Estimated by a model fitted to DFT

According to ML-HSE06, iron replacing an aluminum atom next to a silicon atom occupying a nitrogen site in wurtzite AlN has a pair binding energy (Fe_Al(0) + Si_N(+3) → Fe_Al–Si_N(+3)) of 1.73 eV.

At the ML-predicted HSE06 level, a vacant O site next to a V_O vacancy in MgO (Fm-3m) (remark: shallow levels aren't counted) shows a E(+4/+3) − E_VBM of 1.9 eV.

According to ML-predicted HSE06, the +2 state of the Ti interstitial in bixbyite In2O3 has a long-range migration barrier of 1.51 eV.

According to estimated HSE06, a vanadium interstitial defect neighboring P on the Ti site in rutile TiO2 (P42/mnm, #136) has an E_bind for P_Ti (q = +1) + vanadium_i (q = +3) -> (P_Ti-vanadium_i) (q = +4) (isolated defects minus complex) of 0.5 eV.

At the ML-predicted HSE06 level, one As atom in place of a host O atom with Zn at a site normally held by Y as its nearest neighbour in bixbyite Y2O3 shows a complex binding energy for total charge -2 of 0.87 eV.

At the ML-estimated HSE06 level, the C-on-Si substitution and the Ag_Si substitutional defect on neighbouring sites in diamond cubic Si shows a binding energy of the pair in charge state 0 of 0.77 eV.

According to estimated r2SCAN, migration of interstitial P in Al2O3 (C2/m) (θ-phase, charge +1) has an energy barrier for diffusion (excluding formation) of 0.7 eV.

At the estimated HSE06 level, the C-on-Ga substitution and an extra Co atom between lattice sites on neighbouring sites in wurtzite GaN shows a fixed-charge binding energy (q = +3) of 0.39 eV.

According to ML-r2SCAN, interstitial Ni atoms [+1] in HfO2 (polar orthorhombic) has an activation energy for migration of 1.71 eV.

According to ML-predicted HSE06, a complex of oxygen substituting for zirconium and strontium replacing a zirconium atom in monoclinic ZrO2 (remark: shallow levels aren't counted) has a transition level for -5/-6 relative to the VBM of 4.68 eV.

According to surrogate HSE06, one Ba atom in place of a host In atom and the Al-on-Zn substitution on neighbouring sites in crystalline InGaZnO4, with Ga and Zn ordered in rows has a binding energy with pair and constituents neutral of 2.67 eV.

According to surrogate HSE06, a single Pt atom replacing C as a nearest neighbour of a single Si vacancy in 3C-SiC (remark: shallow levels aren't counted) has a +2/+1 transition level relative to the CBM (downward) of 1.51 eV.

At the estimated r2SCAN level, Pd atom at an interstitial site, q = +3 in β-Ga2O3 shows a migration energy of 0.97 eV.

According to ML-predicted HSE06, a nearest-neighbor pair of lanthanum at a gallium site and arsenic at a gallium site in zinc-blende GaAs has a binding energy (positive if they attract) (As_Ga(+1) + La_Ga(0) → As_Ga–La_Ga(+1)) of 0.17 eV.

At the ML-r2SCAN level, Mn in interstitial configuration, q = +3 in HfSiO4 (zircon-type) shows a migration barrier of 0.64 eV.

According to ML-estimated r2SCAN, diffusing Mn interstitials in the 0 charge state in Hf0.5Zr0.5O2 in hafnia's polar orthorhombic form, with Hf and Zr in alternate (001) planes has a migration barrier of 1.8 eV.

According to ML-predicted HSE06, Te on the C sublattice directly beside Al on the C sublattice in C (Fd-3m) (remark: shallow levels aren't counted) has a transition level for 0/-1 relative to the VBM of 4.37 eV.

At the surrogate HSE06 level, N on the S site next to a N_S substitution in zinc-blende ZnS shows a binding energy (positive if they attract) (N_S(0) + N_S(+1) → N_S–N_S(+1)) of 1.26 eV.

According to estimated HSE06, the Ba_Mo-O_S pair in molybdenite (MoS2) (P63/mmc) has a binding energy associated with Ba_Mo(0) + O_S(0) → Ba_Mo–O_S(0) of 1.27 eV.

At the ML-predicted HSE06 level, Zr substituting for Si next to Y substituting for Si in α-quartz SiO2 shows a pair binding energy (Y_Si(0) + Zr_Si(0) → Y_Si–Zr_Si(0)) of 0.42 eV.

At the ML-predicted HSE06 level, a complex of a Cr atom at an interstitial site and interstitial Ni in rhombohedral LaAlO3 shows an energy released by the reaction Cr_i(+1) + Ni_i(+1) → Cr_i–Ni_i(+2) of 0.34 eV.

At the ML-r2SCAN level, migration of interstitial bromine in GeO2 (P42/mnm) (rutile, charge -1) shows a migration enthalpy of 0.45 eV.

At the ML-predicted HSE06 level, the Mo_Zn-Li_i complex in zinc-blende ZnSe (remark: shallow levels aren't counted) shows an energy of the 0/-1 transition above the valence band top of 2.39 eV.

According to ML-estimated HSE06, Re on B's site next to Se on N's site in cubic BN (remark: shallow levels aren't counted) has a +3/+2 thermodynamic level below the CBM of 4.15 eV.